At the ML-r2SCAN+rVV10 level, Hf(101̄1) (P6₃/mmc)/SrS(100) (Fm3̄m), coincidence cell 2 (remark: this method failed a lab check) shows a work per unit area to separate the interface into two free surfaces of 1.1 J m-2.
According to ML-HSE, Lu replacing Ba (Lu(Ba)) in SnBaS₃ (space group Pnma, no. 62) (remark: further charges may be stable) has a (+1/0) level relative to the valence band maximum of 1.7 eV.
According to ML-r2SCAN+rVV10, the Au(110)/single-layer α-In₂Se₃ (tetrahedral In down) contact has a work of separation without relaxation of 0.6 J m-2.
According to ML-r2SCAN+D3, a-S-Te-Ge (24 at.% Te and 19 at.% Ge, balance S) (remark: a learned potential made the glass) has a predicted Eg excluding tail states of 1.6 eV.
According to ML-r²SCAN, Al₄NaInS₈ (space group P4̄2m, no. 111) has a r2SCAN-BTE orientationally averaged lattice thermal conductivity at 300 K in the isotopically pure limit of 5 W/(m·K).
According to ML-r²SCAN, amorphous Mg71Y29 oxynitride with 58% N (remark: a learned potential made the glass) has a static k value of 15.
According to ML-r2SCAN with HSE06's shift, amorphous Sb23P12Mg65 (remark: a learned potential made the glass; this method failed a lab check) has a predicted Tauc optical gap of 1.7 eV.
At the ML-HSE level, NiSr₂O₃F (space group I4mm, no. 107) shows a predicted band gap of 0.0 eV.
At the ML-r²SCAN level, SiNiGeRu (space group Pmmm, no. 47) (remark: without LO-TO splitting) shows a highest optical phonon frequency at Γ of 337 1/cm.
According to ML-r2SCAN+rVV10, amorphous titanium tantalum oxide (Ti₀.₆₇Ta₀.₃₃O₂.₁₆₅) (remark: a learned potential made the glass) has an elastic modulus of 108 GPa.
At the ML-r2SCAN+D3 level, a-Se-As-Te (21 at.% As and 19 at.% Te, balance Se) (remark: a learned potential made the glass) shows a predicted Eg excluding tail states of 1.4 eV.
According to ML-HSE06+SOC, the In₀.₁₈₇₅Al₀.₅₆₂₅Ga₀.₂₅Sb/Al₀.₆₂₅Ga₀.₃₇₅As₀.₁₂₅Sb₀.₈₇₅ interface grown on Al₀.₄₃₇₅Ga₀.₅₆₂₅As₀.₅₆₂₅Sb₀.₄₃₇₅(110) (remark: this method failed a lab check) has a conduction band offset ΔEc (positive if lower in In₀.₁₈₇₅Al₀.₅₆₂₅Ga₀.₂₅Sb) of 0.1 eV.
At the ML-HSE06+SOC level, the Mg₀.₉₃₇₅Hg₀.₀₆₂₅Se/Al₀.₂₅Ga₀.₇₅As₀.₈₁₂₅Sb₀.₁₈₇₅ interface grown on In₀.₃₇₅Ga₀.₆₂₅As(001) (remark: this method failed a lab check) shows a valence band offset ΔEv (positive if lower in Al₀.₂₅Ga₀.₇₅As₀.₈₁₂₅Sb₀.₁₈₇₅) of -1.7 eV.
At the ML-RPBE level, GaPd₁₂Y₄(100) surface (space group Im3̄m, no. 229) shows a hydrogen adsorption energy calculated with the RPBE functional of -0.5 eV.
At the ML-r2SCAN+rVV10 level, LiInBr4 (space group Pbcn) shows a bulk modulus K of 19 GPa.
According to ML-r²SCAN, MoNi₃ on an AlGaN₂(0001̄) substrate has a specific interface energy γi of 2.3 J m-2.
At the ML-r2SCAN+rVV10 with HSE06 band edges level, Mo(110) bonded to BiOCl(001) shows an n-SBH of -0.1 eV.
At the ML-r²SCAN level, HfNi₂Ga on a β-Ga₂O₃(001) substrate shows a specific interface energy γi of 0.0 J m-2.
According to ML-r²SCAN, one sodium and one zinc atom with their lattice sites swapped in InZn₂NaSe₄ (space group I4̄2m, no. 121) (charge: 0) has a site-exchange energy for two neighboring atoms of 0.6 eV.
According to ML-r2SCAN+rVV10, Pd₂ReU₂Li₂Br₁₈ (space group P1̄, no. 2) has a CBM effective mass of 10 m_e.
According to ML-r²SCAN, IrCoV₆(112̄0) surface (space group P321, no. 150) has an E_ads of NH₃ (r2SCAN) of -1.3 eV.
At the ML-r²SCAN level, RaSr5O6 (space group C2/m) shows a static εr of 23.
At the ML-r2SCAN with HSE06's shift level, a-SiAlON (36.7 at.% Si, 1.1 at.% Al, 36 at.% O and 26.1 at.% N) (remark: a learned potential made the glass; this method failed a lab check) shows a predicted Tauc optical gap of 5.3 eV.
At the ML-r²SCAN level, Sc₂Ti₄FeB₄Ru₁₃ (space group Cmmm, no. 65) shows a bare plasma frequency ωpl of 3.2 eV.